Q: What does ML-r2SCAN give for Ag$_{2}$CaGe [Cmc2$_{1}$]?
A: The formation energy per atom is -0.33 eV atom⁻¹.

Q: What does ML-r2SCAN give for amorphous Al82Ta9Ca9 oxide (remark: a learned potential made the glass)?
A: The static dielectric constant ε$_{0}$ is 9.8.

Task: estimate the ML-r2SCAN result for a neutral Ca vacancy in Ca2GeO4 [I4/mmm] (Ca-rich).
Answer: energy of formation 9.10 eV

Task: estimate the ML-HSE06 + SOC result for the junction between Zn$_{0.75}$Mg$_{0.25}$S$_{0.5}$Se$_{0.5}$ and AlSb$_{0.625}$As$_{0.375}$, (110) orientation, at the in-plane lattice constant of InAs (remark: this method failed a lab check).
Answer: CBO (second layer relative to the first layer) 0.88 eV

Q: What does ML-r2SCAN give for FeMo on amorphous Al2O3 (remark: a learned potential made the glass)?
A: The unrelaxed work of adhesion is 2.32 J m⁻².

Task: estimate the ML-r2SCAN with hybrid band edges result for the a-Be$_{0.7}$Hf$_{0.3}$O$_{1.3}$–Ge interface (remark: a learned potential made the glass; this method failed a lab check).
Answer: CBO (insulator relative to the semiconductor) 3.37 eV

Q: What does ML-HSE06 give for BCs$_{3}$Se$_{3}$ [R$\bar{3}$c]?
A: The predicted band gap E$_{g}$ is 3.13 eV.

Q: What does ML-r2SCAN give for As$_{27}$BeS$_{3}$Y [Cm]?
A: The formation energy per atom is -0.14 eV atom⁻¹.

Task: estimate the ML-r2SCAN result for the (112) surface of HgPd$_{8}$Ti$_{5}$ [Pmmm].
Answer: surface energy 1.61 J m⁻²

Q: What does ML-r2SCAN give for the (10$\bar{1}$4) surface of COZr$_{6}$ [R32]?
A: The WF is 3.31 eV.

Task: estimate the ML-r2SCAN result for paired S-on-Zn and Zn-on-S antisites in SZn [R3m] (charge: 0).
Answer: formation energy of a close antisite pair 7.41 eV

Task: estimate the ML-r2SCAN with HSE06 band edges result for a C-for-As substitution ($\mathrm{C_{As}}$) in AsBiNi$_{2}$Ti$_{2}$ [Pm] (remark: further charges may be stable).
Answer: acceptor level (-/0) above E$_{v}$ 0.09 eV

Task: estimate the ML-r2SCAN with HSE06 band edges result for a P vacancy ($\mathrm{V_{P}}$) in CdP$_{4}$ [P2$_{1}$/c] (at the allowed chemical potentials that minimize its formation energy) (remark: further charges may be stable).
Answer: formation energy with the Fermi level at midgap 1.16 eV

Task: estimate the ML-r2SCAN result for Mn$_{2}$Pr$_{9}$Ta [P4/mmm].
Answer: plasma frequency 2.29 eV

Task: estimate the ML-r2SCAN result for the (110) surface of Co$_{3}$Ge$_{4}$N$_{11}$Ti$_{2}$ [P4bm].
Answer: ionisation energy 5.02 eV

Task: estimate the ML-r2SCAN+rVV10 result for a film of Ti$_{5}$Si$_{3}$(10$\bar{1}$0) [P6$_{3}$/mcm] on TeO$_{2}$(100) [P4$_{1}$2$_{1}$2] (remark: this method failed a lab check).
Answer: work of separation 5.47 J m⁻²